Learned estimates of DFT results for materials that may not exist (not first-principles results)

Within ML-r2SCAN, Ba2Sc3AlGa [Pmm2] is found to have a bulk modulus of elasticity of 31 GPa. Within ML-r2SCAN, CaZnOS [Pca21] is found to have a bulk modulus of elasticity of 71 GPa.